Predictions of a model fitted to DFT for known or invented materials (not first-principles results)

## Ca₂CoIr₃ (R3̄m)
ML-r²SCAN results
bulk modulus: 155 GPa

## Na₇Cd (Fm3̄m)
ML-r²SCAN results
bulk modulus: 10.6 GPa